Estimates, from a fitted model

For each compound: ML-estimated high-frequency dielectric constant; ML-estimated ε_0; ML-estimated thermal conductivity λ [W/(m K)]; ML-estimated Debye θ [kelvins]
PdCl: 6.9, 8, 5.7, 171
Y$_2$TlF$_7$: 2.63, 12, 1.60, 310
Ba$_{0.99}$Ca$_{0.01}$F$_2$: 2.13, 7.4, 5.5, 283
Al0.7In0.3N: 4.68, 10, 19.8, 661
Fe0.665Ni0.285O: 5.3, 16, 7.2, 484
AgGaGe$_4$Sb$_4$Te$_{12}$: 30.6, 90, 0.484, 180
CuGe2Br2Cl8: 3.18, 4.5, 0.89, 145
BaCr2Se4: 8.1, 13, 1.47, 228
Bi$_{1.2}$In$_{0.8}$Se$_3$: 14.8, 61, 0.66, 171
Ta$_2$CaPb$_3$O$_9$: 5.5, 110, 1.27, 314
Yb4Cr2Cd3S12: 6.4, 13, 1.87, 252
Fe$_{1.04}$Te$_{0.4}$Se$_{0.6}$: 10.8, 15, 3.14, 197
Li2S0.2Se0.8: 4.04, 8, 5.3, 418
Al0.1Ga0.9N: 4.97, 10, 32.0, 638
Cu$_3$Ta$_2$MgO$_9$: 4.47, 16, 2.54, 406
MnMgLa$_2$O$_6$: 4.90, 23, 3.44, 465
AuCsO$_2$ (C2/m): 3.41, 7.1, 2.27, 140
VLi$_3$Te$_4$: 5.6, 7.8, 1.71, 120
Co$_2$Fe$_{12}$Ba$_2$O$_{22}$: 5.2, 16, 4.20, 468
K3WF9: 2.08, 7.4, 1.18, 243
S2AgSc: 7.5, 18, 1.37, 264
Al$_{0.41}$Ga$_{0.59}$N (P6$_3$mc): 4.64, 9, 37.3, 713
Mo$_2$BiLiO$_8$: 5.1, 27, 1.44, 312
TlAl2N3 (P63mc): 5.6, 13, 15.6, 524